Machine-learning estimates, not calculations

According to ML-predicted r2SCAN, S on interstitial sites carrying total charge +2 in zircon, ZrSiO4 has a migration barrier of 1.4 eV. According to ML-HSE06, the 1NN complex of a single As atom replacing Hf with Sn on the Hf sublattice in polar orthorhombic HfO2 has a binding energy for all-neutral constituents of 0.2 eV.